Within ML-r²SCAN and r²SCAN+rVV10, trigonal GeMo2Se4S2 (space group P3m1) is found to have an electronic permittivity of 12.

Ca5Mg2Si10Hg3P20 (space group I-4) was studied in ML-r2SCAN, where its electronic permittivity equals 10.